ML-r²SCANh gives Dy<sub>19</sub>BiAs<sub>20</sub> (I-4) (remark: 4f levels left out) a predicted E<sub>g</sub> of 0.43 eV.
ML-r²SCAN+D3 predicts that amorphous Te-S-Sb (11 at.% S and 9 at.% Sb, balance Te) (remark: a learned potential made the glass) has a formation energy of 0.08 eV atom⁻¹.
ML-r²SCAN+U gives Rb<sub>2</sub>TlBO<sub>3</sub> (P2<sub>1</sub>3) a compression modulus of 25.7 GPa.
ML-r²SCAN+rVV10 predicts that Immm Nb3B4(001) on C2/m Ga2O3(100) (remark: this method failed a lab check) has a work of separation per unit area of 2.21 J m-2.
ML-r2SCAN gives Cr5Mn (C2/m) an unscreened plasma frequency of 2.71 eV.
ML-r²SCAN+rVV10 gives cubic YPd<sub>3</sub>(111) on a rhombohedral Al<sub>4</sub>C<sub>3</sub>(0001) substrate (remark: this method failed a lab check) a work of separation per unit area of 1.65 J m-2.
ML-r²SCAN+rVV10 predicts that a (010) slab of Rh<sub>2</sub>S<sub>9</sub> (C2/c) (from the bulk band edges) has an E<sub>vac</sub> − E<sub>VBM</sub> of 5.53 eV.
ML-r2SCAN gives amorphous Mg<sub>39.5</sub>Si<sub>7</sub>Zr<sub>3.5</sub>O<sub>29</sub>N<sub>21</sub> (remark: a learned potential made the glass) a static relative permittivity of 11.7.
ML-r²SCAN with HSE06's shift gives amorphous P87Hf13 oxide (remark: a learned potential made the glass; this method failed a lab check) a predicted Tauc-plot optical bandgap of 6.78 eV.
ML-r²SCAN+rVV10 gives B-terminated aluminium diboride-structured AlB<sub>2</sub>(10−14) covered by Pb(111) (remark: this method failed a lab check) an interface separation energy of 1.17 J m-2.
ML-r²SCAN+rVV10 predicts that Ti<sub>2</sub>OSe<sub>2</sub> (P6<sub>3</sub>/m) has a predicted E<sub>g</sub> of 0.00 eV.
ML-r2SCAN gives amorphous zirconium bismuth silicon oxide (Zr<sub>0.69</sub>Bi<sub>0.16</sub>Si<sub>0.15</sub>O<sub>1.92</sub>) (remark: a learned potential made the glass) a static relative permittivity of 20.7.